Learned estimates of DFT results for known or invented materials (not simulated directly)

(0001) ErIr2In3 surface (space group P6/mmm, No. 191) by ML-r²SCAN -> surface energy γ 1.14 J m⁻²
Sc2LaTe (space group I41/amd), (001) surface by ML-r²SCAN -> surface energy γ 0.69 J m⁻²